Rough figures, taken from calculations and perturbed at random

Compound & Space group & System & Theory & Remark & Result \\
\hline
alpha-quartz SiO₂ & - & potassium–carbon defect pair (Kᵢ–C_O) & approximate DFT-HSE06 & the host may rearrange around K_i(-1) & binding energy (positive if they attract) (Fermi level at the conduction band's bottom) 1.49 eV \\
4H-SiC & P63mc & C on Si's site next to Mg on Si's site & approximate DFT-HSE06 & - & binding energy (positive if they attract) (C_Si(0) + Mg_Si(+1) → C_Si–Mg_Si(+1)) 0.44 eV \\
ferroelectric orthorhombic HfO₂ & - & oxygen–oxygen defect pair (Oᵢ–Oᵢ) & approximate DFT-HSE06 & - & binding energy (positive if they attract) (O_i(0) + O_i(0) → O_i–O_i(0)) 0.58 eV \\
beta-Ga2O3 & C2/m & Be on Ga's site next to In on Ga's site & approximate DFT-HSE06 & - & binding energy (positive if they attract) (between neutral defects) -0.67 eV \\